Estimated by a model fitted to DFT

ML-estimated r²SCAN gives In_i migration in zinc-blende ZnTe [No. 216] (q=+1) a migration barrier of 0.95 eV.